Task: estimate the ML-r2SCAN+U shifted to the HSE06 gap result for NiAc$_{3}$O$_{6}$ (Cmc2$_{1}$, #36).
Answer: lowest photon energy with direct absorption coefficient α$_{dir}$ ≥ 10 μm⁻¹ 2.70 eV

Q: What does ML-r2SCAN shifted to the HSE06 gap give for MnSmO$_{4}$ (I4$_{1}$/a, #88)?
A: The lowest photon energy with direct absorption coefficient α$_{dir}$ ≥ 10 μm⁻¹ is 3.35 eV.

Task: estimate the ML-r2SCAN+rVV10 shifted to the HSE06 gap result for C$_{10}$H$_{14}$Te$_{5}$ (P$\bar{1}$, #2).
Answer: lowest photon energy with direct absorption coefficient α$_{dir}$ ≥ 10 μm⁻¹ 2.03 eV

Q: What does ML-r2SCAN shifted to the HSE06 gap give for Sc$_{2}$CaSrO$_{5}$ (Cmm2, #35)?
A: The lowest photon energy with direct absorption coefficient α$_{dir}$ ≥ 10 μm⁻¹ is 5.92 eV.

Task: estimate the ML-r2SCAN shifted to the HSE06 gap result for SrN$_{2}$I$_{2}$ (C2/m, #12).
Answer: lowest photon energy with direct absorption coefficient α$_{dir}$ ≥ 10 μm⁻¹ 6.06 eV

Task: estimate the ML-r2SCAN+U shifted to the HSE06 gap result for LaCr(BO3)2 (Pbca).
Answer: lowest photon energy with direct absorption coefficient α$_{dir}$ ≥ 10 μm⁻¹ 5.87 eV

Task: estimate the ML-r2SCAN+rVV10 shifted to the HSE06 gap result for Cs2GeTe4 (C2/m).
Answer: lowest photon energy with direct absorption coefficient α$_{dir}$ ≥ 10 μm⁻¹ 2.13 eV

Q: What does ML-r2SCAN+rVV10 shifted to the HSE06 gap give for Ba3TeS2 (Immm)?
A: The lowest photon energy with direct absorption coefficient α$_{dir}$ ≥ 10 μm⁻¹ is 3.17 eV.